Estimated by a model fitted to DFT

ML-predicted r2SCAN+rVV10 predicts that stannite-type Cu2CdGeTe4(001) grown on orthorhombic Ba5Sb4(201) has a work of separation of 0.99 J/m².
ML-predicted r2SCAN+rVV10 predicts that cubic zinc telluride (110) grown on cubic pyrochlore calcium pyrotantalate (110) has a work of separation of 0.35 J/m².
ML-predicted r2SCAN+rVV10 gives rhenium(0001)/sodium chloride (110) (rock salt type) (remark: this method failed a lab check: a work of adhesion's change between two substrates) a work of separation of 0.54 J/m².
ML-predicted r2SCAN+rVV10 gives tetragonal zirconium silicon sulfide (001) grown on hexagonal tungsten mononitride (10-12) a work of separation of 2.11 J/m².
ML-predicted r2SCAN+rVV10 gives cubic zirconium nitride (100) grown on cubic cobalt disilicide (111) a work of separation of 2.41 J/m².
ML-predicted r2SCAN+rVV10 gives RuAl(110) on NbN(110) (rock salt structure) (remark: this method has passed no lab check, and failed one on pairs that react) a work of separation of 3.83 J/m².
ML-predicted r2SCAN+rVV10 gives I4/mmm ZrAl3(001) on P-62m TaN(11-20) a work of separation of 2.9 J/m².
ML-predicted r2SCAN+rVV10 predicts that monoclinic lanthanum niobate (22-1) grown on rhombohedral RbDyO2(10-14) has a work of separation of 1.09 J/m².
ML-predicted r2SCAN+rVV10 predicts that monoclinic titanium monoxide (20-1) grown on hexagonal technetium(10-11) has a work of separation of 3.62 J/m².
ML-predicted r2SCAN+rVV10 predicts that tetragonal NbPd3(112) grown on pyroxene-type BiGaO3(010) (remark: this method failed a lab check: work of separation) has a work of separation of 1.49 J/m².
ML-predicted r2SCAN+rVV10 predicts that cubic niobium carbide (100) grown on tetragonal hafnium dihydride (112) has a work of separation of 2.93 J/m².
ML-predicted r2SCAN+rVV10 predicts that cubic scandium dodecaboride (110) grown on tetragonal copper aluminum disulfide (110) (remark: this method failed a lab check: work of separation) has a work of separation of 1.99 J/m².
ML-predicted r2SCAN+rVV10 predicts that hexagonal cobalt(10-11) grown on ζ-Fe2N-type divanadium carbide (010) has a work of separation of 4.54 J/m².
ML-predicted r2SCAN+rVV10 predicts that P63/mmc Zr2N2S(0001) on Fm-3m K2Te(111) has a work of separation of 0.27 J/m².
ML-predicted r2SCAN+rVV10 gives Pm-3m MgPd(100) on P-62m Pd2Si(10-10) a work of separation of 3.2 J/m².
ML-predicted r2SCAN+rVV10 gives Fm-3m ZrB12(111) on R-3c LaAlO3(10-11) (remark: this method failed a lab check: work of separation) a work of separation of 1.71 J/m².
ML-predicted r2SCAN+rVV10 gives H-phase Ti2AlN(0001) grown on cubic cobalt(II) oxide (100) (remark: this method failed a lab check: work of separation) a work of separation of 1.86 J/m².
ML-predicted r2SCAN+rVV10 predicts that cubic PdCu3(110) grown on tetragonal tin(110) has a work of separation of 2.67 J/m².
ML-predicted r2SCAN+rVV10 predicts that orthorhombic titanium digermanide (010) grown on TiAl3-type NbGa3(101) has a work of separation of 2.6 J/m².
ML-predicted r2SCAN+rVV10 gives orthorhombic vanadium monoboride (010) grown on orthorhombic CaTi2O4(021) a work of separation of 4.02 J/m².
ML-predicted r2SCAN+rVV10 predicts that hexagonal aluminum diboride (10-11) grown on tetragonal molybdenum monoboride (001) has a work of separation of 2.97 J/m².
ML-predicted r2SCAN+rVV10 gives orthorhombic ScAlN2(010) [wurtzite (10-10)] grown on cubic Ca3BiN(100) a work of separation of 1.85 J/m².
ML-predicted r2SCAN+rVV10 predicts that tetragonal CoPt(101) grown on body-centered cubic vanadium(110) has a work of separation of 5.33 J/m².
ML-predicted r2SCAN+rVV10 gives F-43m SiGe(110) on P4/nmm CaHI(001) a work of separation of 0.19 J/m².